Learned estimates of DFT results for real and hypothetical materials

LuFeGe3 (I4mm)
functional: ML-DFT (r2SCAN)
single-crystal elastic constant C13: 66 GPa

AgPb2BO6 (No. 15)
functional: ML-DFT (r2SCAN)
single-crystal elastic constant C13: 64 GPa

Ti2AuZn6 (No. 65)
functional: ML-DFT (r2SCAN)
single-crystal elastic constant C13: 87 GPa

In2SiS (Cmcm)
functional: ML-DFT (r2SCAN)
single-crystal elastic constant C13: 34 GPa

Sr2Tc5B4 (Fmmm)
functional: ML-DFT (r2SCAN)
single-crystal elastic constant C13: 102 GPa

Y2WO6 (No. 61)
functional: ML-DFT (r2SCAN)
single-crystal elastic constant C13: 107 GPa

YAgOTe (No. 129)
functional: ML-DFT (r2SCAN)
single-crystal elastic constant C13: 51 GPa

PrOsAsS (No. 129)
functional: ML-DFT (r2SCAN)
single-crystal elastic constant C13: 62 GPa

NbMnB3 (No. 63)
functional: ML-DFT (r2SCAN)
single-crystal elastic constant C13: 120 GPa

Zr6RuNi (Amm2)
functional: ML-DFT (r2SCAN)
single-crystal elastic constant C13: 86 GPa

MnFeNi2 (No. 123)
functional: ML-DFT (r2SCAN)
single-crystal elastic constant C13: 144 GPa

NbInNiPd (No. 38)
functional: ML-DFT (r2SCAN)
single-crystal elastic constant C13: 129 GPa